BaNi2(PO4)2 (P21/c) was studied in ML-r2SCAN+U, where its hole mass equals 14.4 m_e.
cubic Ni2WO4(O2) (P2_13) was studied in ML-r2SCAN+U, where its hole mass equals 15.3 m_e.